Learned estimates of DFT results (not calculations):

amorphous 31Ta2O5–24Lu2O3–45HfO2 (mol%) by ML-r2SCAN+rVV10 (remark: a learned potential made the glass) -> formation energy relative to the pure elements -3.5 eV per atom
Ni3Rh2TiY3Zn2 [P-4m2] by ML-r2SCAN -> modulus of elasticity in shear 36 GPa
cubic HfB12 (110) on an orthorhombic BaZnF4 (010) substrate by ML-r2SCAN+rVV10 (remark: this method failed a lab check) -> work of separation 0.9 J m-2
CdGe3Ni2O24P6 [R3], neutral vacancy on the oxygen sublattice, O-rich by ML-r2SCAN+U -> energy of formation 4.1 eV
SV2 [C2/m], (001) surface plane by ML-RPBE -> E_ads(N) from RPBE -0.2 eV
AgFSSr [P4/nmm] by ML-r2SCAN+rVV10 -> average LTC at 300 K excluding isotope scattering, from r2SCAN Boltzmann transport calculations 1.5 W m⁻¹ K⁻¹
Mo3Ba on amorphous SiO2 by ML-r2SCAN (remark: a learned potential made the glass) -> unrelaxed W_sep 2.1 J m-2
MoNi3 on InGaAs2(001) by ML-r2SCAN -> specific interface energy γi 0.8 J m-2
CrSi–AlN (000-1) interface by ML-r2SCAN with HSE06 band edges (remark: this method failed a lab check) -> electron injection barrier 2.2 eV
GeOSY3 [P2_1/m] by ML-r2SCAN -> formation enthalpy -2.1 eV per atom
monolayer MoSi2N4 on Pd(100) by ML-r2SCAN+rVV10 with HSE06 band edges (remark: this method failed a lab check) -> electron injection barrier 0.5 eV
AlGaSe3 [I4_1/amd], aluminum vacancy migration, ion charge: 1, path: the easiest by ML-HSE06 on a learned potential's paths -> migration energy 0.9 eV
amorphous Si74La26 oxynitride with 38% N by ML-HSE06 (remark: a learned potential made the glass) -> predicted band gap including tail states 4.3 eV
B6Co3Pt3Ti2 [R-3m], neutral vacancy on the titanium sublattice, Ti-rich by ML-r2SCAN -> energy of formation 3.5 eV
AlC4Sc8 [I4/m], (130) surface plane by ML-r2SCAN -> specific surface energy 1.4 J m-2
EuNa2O4Si [P3_121] by ML-r2SCAN -> electron band mass 0.5 m₀